{"formula": "Ni2ZnBa4O9", "sg": "P1", "xc": "ML-r2SCAN+rVV10, with HSE06's ε∞", "low-frequency dielectric constant": 16.4}
{"formula": "SiAs2Se7", "sg": "P2/c", "xc": "ML-r2SCAN and r2SCAN+rVV10", "low-frequency dielectric constant": 8.1}
{"formula": "MnOHF", "sg": "Pnma", "xc": "ML-r²SCAN", "low-frequency dielectric constant": 7.7}
{"formula": "TaHfYO6", "sg": "P42nm", "xc": "ML-r²SCAN", "low-frequency dielectric constant": 26.1}
{"formula": "AgCd2GaS4", "sg": "C2/c", "xc": "ML-HSE", "low-frequency dielectric constant": 9.0}
{"formula": "Gd2OSeF2", "sg": "P63/m", "xc": "ML-r²SCAN", "low-frequency dielectric constant": 14.7}
{"formula": "Sn3Mg3TeSe2N8", "sg": "C2/m", "xc": "ML-r²SCAN", "low-frequency dielectric constant": 21.1}
{"formula": "La8Te7PdAu8S8", "sg": "P-1", "xc": "ML-r2SCAN+rVV10", "low-frequency dielectric constant": 21.5}
{"formula": "Si16Sn5Ge", "sg": "C2221", "xc": "ML-r²SCAN", "low-frequency dielectric constant": 14.7}
{"formula": "CsAgN2O6", "sg": "C2/m", "xc": "ML-r²SCAN", "low-frequency dielectric constant": 6.7}
{"formula": "Ba5P4", "sg": "Cmce", "xc": "ML-r2SCAN and r2SCAN+rVV10", "low-frequency dielectric constant": 21.2}
{"formula": "LiMn3O6", "sg": "Cm", "xc": "ML-r²SCAN", "low-frequency dielectric constant": 14.7}
{"formula": "TiAgEuO4", "sg": "Pbcm", "xc": "ML-PBEsol+U", "low-frequency dielectric constant": 33.2}
{"formula": "Tl2Mn(H2P2O7)2·2H2O", "sg": "P-1", "xc": "ML-r2SCAN+U and HSE06", "low-frequency dielectric constant": 8.4}
{"formula": "Ni2N2O7", "sg": "C2/m", "xc": "ML-r2SCAN+U, with HSE06's ε∞", "low-frequency dielectric constant": 6.7}
{"formula": "Sc2GeVO6", "sg": "R3", "xc": "ML-r2SCAN+U and HSE06", "low-frequency dielectric constant": 14.7}